Estimates for ideal, clean interfaces

HfMo2(110)/Nb(110) interface | estimated r2SCAN+rVV10 | work of separation: 4.48 J m-2
YB12(110)/MgTe(11-20) interface | estimated r2SCAN+rVV10 (remark: this method failed a lab check: work of separation) | work of separation: 1.25 J m-2
Fe(100)/BiOF(001) interface | estimated r2SCAN+rVV10 (remark: this method failed a lab check: work of separation) | work of separation: 0.89 J m-2
Sm(0001)/Mo5Si3(110) interface | estimated r2SCAN+rVV10 | work of separation: 3.39 J m-2
NiSi(001)/Ta2C(01-11) interface | estimated r2SCAN+rVV10 | work of separation: 3.75 J m-2
InS(010)/PbSe(110) interface | estimated r2SCAN+rVV10 | work of separation: 0.68 J m-2
P-62m TaN(10-10) on F-43m NiMnSb(100) | estimated r2SCAN+rVV10 | work of separation: 3.43 J m-2
TiSi2(010) (Fddd)/Nb3B2(100) interface | estimated r2SCAN+rVV10 | work of separation: 4.19 J m-2
hexagonal Co(0001)/SrAu2O4(112) interface | estimated r2SCAN+rVV10 (remark: this method failed a lab check: work of separation) | work of separation: 2.85 J m-2
P42/mnm SnO2(101) on I-42d CuBSe2(110) | estimated r2SCAN+rVV10 | work of separation: 1.15 J m-2
Ir(110)/LaGaO3(001) interface | estimated r2SCAN+rVV10 (remark: this method failed a lab check: work of separation) | work of separation: 2.17 J m-2
ZnO(11-20)/FeS2(100) interface | estimated r2SCAN+rVV10 | work of separation: 1.89 J m-2
RuO2(100)/VIr3(110) interface | estimated r2SCAN+rVV10 | work of separation: 3.43 J m-2
CuFeO2(01-12)/InAs(100) interface | estimated r2SCAN+rVV10 | work of separation: 0.91 J m-2
P63/mcm Hf5Si3(10-10) on Fm-3m Ir(110) | estimated r2SCAN+rVV10 | work of separation: 6.16 J m-2
Pmmn RuB2(110) on I4/mmm HfH2(112) | estimated r2SCAN+rVV10 | work of separation: 3.14 J m-2
trigonal SiO2(10-11)/MgWO4(11-1) interface | estimated r2SCAN+rVV10 | work of separation: 1.8 J m-2
YCu5(10-10)/β-W(100) interface | estimated r2SCAN+rVV10 | work of separation: 3.88 J m-2
I4/mcm W5Si3(100) on P4/mmm BaNb7O9(001) | estimated r2SCAN+rVV10 | work of separation: 1.65 J m-2
TiN(100)/LaRu2(100) interface | estimated r2SCAN+rVV10 | work of separation: 2.25 J m-2
NbC(001) covered by Ti(0001) | estimated r2SCAN+rVV10 (remark: this method has passed no lab check, and failed one on pairs that react) | work of separation: 4.06 J m-2
Nb3Te(111)/SbI3(0001) interface | estimated r2SCAN+rVV10 (remark: this method failed a lab check: work of separation) | work of separation: 1.56 J m-2
Co2FeAl(100)/ScRh3(100) interface | estimated r2SCAN+rVV10 | work of separation: 5.62 J m-2
Ag3Sn(001)/MnO2(110) interface | estimated r2SCAN+rVV10 (remark: this method failed a lab check: work of separation) | work of separation: 1.37 J m-2